Estimated by a model fitted to DFT

crystal	method	remark	work of separation [J/m²]
Bi₂Te₃ (0001) covered by HfMo₂ (111)	estimated r2SCAN+rVV10	this method failed a lab check: work of separation	2.2
YB₄ (100) covered by Er (0001)	estimated r2SCAN+rVV10	-	3.1
Sr₂B₂O₅ (001) covered by Lu₂WO₆ (001)	estimated r2SCAN+rVV10	-	2.2
TiO₂ (112) [I4₁/amd] covered by ZrPtGe (100)	estimated r2SCAN+rVV10	this method failed a lab check: work of separation	2.4
Dy (101̄0) covered by LaRu₂ (111)	estimated r2SCAN+rVV10	-	2.8
P-6m2 NbN(10-10) on Pm-3m TmIn3(110)	estimated r2SCAN+rVV10	-	1.9
La₂O₂S (0001) covered by hexagonal CdS (101̄0)	estimated r2SCAN+rVV10	-	0.9
PdSb₂ (100) covered by Ti₂AlC (0001)	estimated r2SCAN+rVV10	-	3.1
R-3m PdCoO2(0001) on I4/mcm Co2B(101)	estimated r2SCAN+rVV10	-	4.8
1T'-MoTe₂ (001) covered by NbSe₂ (0001)	estimated r2SCAN+rVV10	-	0.3
HgIn (101̄4) covered by β-W (111)	estimated r2SCAN+rVV10	-	3.2
I4/mcm W2B(001) on P63/mmc PtSb(10-10)	estimated r2SCAN+rVV10	-	3.4